These calculated values have been blurred a little, so none is exact

approximate DFT-HSE06 predicts that S on N's site next to a vacancy of N in wurtzite AlN (P63mc) has a pair binding energy for neutral defects (> 0 is attractive) of 1.64 eV. approximate DFT-HSE06 gives a Ga–Al defect pair (Ga_Si–Al_Si) in diamond cubic Si an acceptor level (0/-) above E_v of 0.55 eV. approximate DFT-HSE06 gives Al on Hf's site next to Si on Hf's site in HfO2 (Pca21) a transition level (-/3-) below E_c of 0.63 eV. approximate DFT-HSE06 predicts that Si on C's site next to a vacancy of C in 4H-SiC (P63mc) (remark: Si_C–v_C can rearrange into a lower defect) has an acceptor level (0/-) above E_v of 2.74 eV. approximate DFT-HSE06 gives a vacancy–Al defect pair (V_O–Al_Hf) in ordered Hf0.5Zr0.5O2 (Pc) (ordered alloy phase) a pair binding energy for neutral defects (> 0 is attractive) of 3.54 eV. approximate DFT-HSE06 predicts that a P–Ca defect pair (P_N–Ca_Ga) in wurtzite GaN (P6_3mc) (remark: Ca_Ga–P_N(+5) can rearrange into a lower defect; Ca_Ga–P_N(+5) may not be converged; Ca_Ga–P_N can rearrange into a lower defect) has a transition level (5+/+) above E_v of 0.4 eV. approximate DFT-HSE06 predicts that a vacancy–F defect pair (V_Ga–F_O) in beta-Ga2O3 (C2/m) has a donor level (+/0) above E_v of 0.82 eV. approximate DFT-HSE06 predicts that a N–C defect pair (N_O–C_O) in alpha-Al2O3 has a donor level (+/0) below E_c of 4.49 eV. approximate DFT-HSE06 gives a Mg–Be defect pair (Mg_Ga–Be_Ga) in zinc-blende GaAs (F-43m) a pair binding energy for E_F at the VBM (> 0 is attractive) of -0.52 eV.